Machine-learning estimates, not calculations

[estimated HSE06] 4H-silicon carbide, defect pair of a Sc dopant on a C site and a Ga dopant on a Si site (ScC–GaSi) (remark: shallow levels aren't counted): (+/2+) charge transition level above the VBM = 0.12 eV
[estimated HSE06] β-silicon nitride (space group P63/m, #176), Lu diffusing interstitially, charge state +3: migration barrier = 0.42 eV
[ML-r2SCAN] YOF (space group R-3m), Pt migration by the interstitial mechanism, rhombohedral, charge +2: migration barrier = 1.89 eV
[ML-predicted HSE06] diamond cubic Si (space group Fd-3m), interstitial Cl next to interstitial F: binding energy Eb (neutral defects, positive if bound) = 1.94 eV
[surrogate HSE06] beta-Ga2O3 (space group C2/m), vacancy of O next to interstitial Co: binding energy Eb (V_O (q = 0) + Co_i (q = +1) ⇌ (V_O–Co_i) (q = +1), positive if bound) = 0.36 eV
[estimated HSE06] α-quartz SiO2 (space group P3221), As on O's site next to C on O's site: binding energy Eb (EF at the CBM, positive if bound) = -0.55 eV
[surrogate HSE06] monoclinic hafnium oxide (space group P21/c, #14), defect pair of a Nb dopant on a Hf site and a F dopant on an O site (NbHf–FO): binding energy Eb (neutral defects, positive if bound) = 1.45 eV
[ML-predicted HSE06] 2H-tungsten disulfide, defect pair of interstitial Na and a Zr dopant on a W site (Na_i–Zr_W) (remark: shallow levels aren't counted): (-/0) charge transition level above the VBM = 0.1 eV
[ML-estimated HSE06] InGaZnO4 (space group P2/m), La on In's site next to a vacancy of In, an ordered alloy (remark: shallow levels aren't counted): (-/0) charge transition level above the VBM = 1.4 eV
[surrogate r2SCAN] ordered zincblende In0.5Ga0.5As (space group P-4m2, #115), Se diffusing interstitially, charge state 0: migration barrier = 0.58 eV
[estimated HSE06] bixbyite indium oxide, defect pair of a W dopant on an In site and a Na dopant on an In site (WIn–NaIn): binding energy Eb (neutral defects, positive if bound) = 5.88 eV
[estimated HSE06] corundum (alumina), defect pair of a native O interstitial and an As dopant on an Al site (O_i–As_Al): binding energy Eb (As_Al (q = +2) + O_i (q = 0) ⇌ (As_Al–O_i) (q = +2), positive if bound) = 0.02 eV
[ML-estimated HSE06] wurtzite AlN (space group P63mc), Y on Al's site next to interstitial Cr: binding energy Eb (Y_Al (q = 0) + Cr_i (q = +1) ⇌ (Y_Al–Cr_i) (q = +1), positive if bound) = 0.32 eV
[ML-predicted HSE06] indium phosphide, defect pair of a Se dopant on a P site and an As dopant on an In site (SeP–AsIn): binding energy Eb (EF at midgap, positive if bound) = 0.35 eV
[ML-estimated HSE06] rutile tin dioxide, defect pair of a Mg dopant on a Sn site and an As dopant on an O site (MgSn–AsO): binding energy Eb (As_O (q = 0) + Mg_Sn (q = -2) ⇌ (As_O–Mg_Sn) (q = -2), positive if bound) = 0.51 eV
[estimated r2SCAN] aluminum arsenide, Nb diffusing interstitially, charge state +2: migration barrier = 1.95 eV
[ML-HSE06] gallium nitride, defect pair of a Hf dopant on a Ga site and an Al dopant on a Ga site (HfGa–AlGa): binding energy Eb (neutral defects, positive if bound) = 0.02 eV
[estimated HSE06] wurtzite ZnO (space group P63mc), Mg on Zn's site next to interstitial N: binding energy Eb (neutral defects, positive if bound) = 0.24 eV
[estimated HSE06] germanium, defect pair of interstitial Mn and interstitial Co (Mn_i–Co_i): binding energy Eb (Co_i (q = +1) + Mn_i (q = 0) + e⁻ ⇌ (Co_i–Mn_i) (q = 0), positive if bound) = 0.47 eV
[estimated HSE06] tetragonal germanium dioxide, defect pair of a Nb dopant on a Ge site and a Cu dopant on a Ge site (NbGe–CuGe) (remark: shallow levels aren't counted): (2-/-) charge transition level above the VBM = 1.92 eV
[surrogate r2SCAN] bixbyite yttrium oxide (space group Ia-3, #206), vacancy-mediated Nb diffusion on the Y sublattice, charge state -1: migration barrier = 3.3 eV
[ML-HSE06] zinc-blende SiGe (space group F-43m), Ni on Si's site next to interstitial Be, an ordered alloy: binding energy Eb (EF at midgap, positive if bound) = 1.07 eV
[ML-estimated HSE06] gallium arsenide, defect pair of interstitial Li and a Na dopant on a Ga site (Li_i–Na_Ga) (remark: shallow levels aren't counted): (-/0) charge transition level above the VBM = 0.04 eV
[ML-estimated r2SCAN] bixbyite scandium oxide (space group Ia-3, #206), vacancy-mediated Be diffusion on the Sc sublattice, charge state -4: migration barrier = 2.02 eV
[surrogate HSE06] zinc-blende GaP (space group F-43m), interstitial Cl next to interstitial F: binding energy Eb (Cl_i (q = 0) + F_i (q = -1) ⇌ (Cl_i–F_i) (q = -1), positive if bound) = 0.56 eV
[ML-HSE06] zinc telluride, defect pair of a Zr dopant on a Zn site and a Cu dopant on a Zn site (ZrZn–CuZn): binding energy Eb (EF at the CBM, positive if bound) = 0.11 eV
[estimated HSE06] zincblende zinc sulfide (space group F-43m, #216), Hf diffusing interstitially, charge state +3: migration barrier = 1.39 eV
[ML-HSE06] cubic diamond (carbon), defect pair of a substitutional Se impurity and a substitutional Ca impurity (SeC–CaC): binding energy Eb (Ca_C (q = -2) + Se_C (q = +1) ⇌ (Ca_C–Se_C) (q = -1), positive if bound) = 3.82 eV
[ML-HSE06] cubic calcium fluoride, defect pair of a Mo dopant on a Ca site and a La dopant on a Ca site (MoCa–LaCa): binding energy Eb (La_Ca (q = +1) + Mo_Ca (q = +1) ⇌ (La_Ca–Mo_Ca) (q = +2), positive if bound) = -0.25 eV
[surrogate HSE06] tetragonal strontium titanate (space group I4/mcm, #140), N diffusing interstitially, charge state +1: migration barrier = 1.38 eV
[ML-estimated HSE06] rhombohedral LaAlO3 (space group R-3c), C on La's site next to Sr on La's site: binding energy Eb (EF at the CBM, positive if bound) = -0.44 eV
[surrogate HSE06] cubic BAs (space group F-43m), Hf on B's site next to Ta on B's site: binding energy Eb (Hf_B (q = +1) + Ta_B (q = +1) ⇌ (Hf_B–Ta_B) (q = +2), positive if bound) = -0.17 eV